Machine-learning estimates for possibly hypothetical materials (not calculations):

Ca$_{3}$CoCrO$_{6}$ (space group C2/c, monoclinic)
functional: ML-r²SCAN+U
longitudinal wave speed c$_{L}$: 7.51 km s⁻¹